Machine-learning estimates, not calculations

| Crystal | Space group | Case | Theory | Migration barrier [eV] |
|---|---|---|---|---|
| HfZrO4 | Pc | Au migration by the interstitial mechanism, ordered ferroelectric, charge +2 | ML-DFT (r2SCAN) | 1.99 |
| germanium | - | interstitial Ti (Tiᵢ) diffusion, q = 0 | ML-DFT (r2SCAN) | 1.2 |
| zirconia | P2₁/c | v_Zr-mediated Ag_Zr diffusion, monoclinic, q = -6 | estimated DFT (r2SCAN) | 2.25 |
| silicon carbide | P6₃mc | interstitial Cu (Cuᵢ) diffusion, 4H, q = +2 | ML-DFT (r2SCAN) | 1.77 |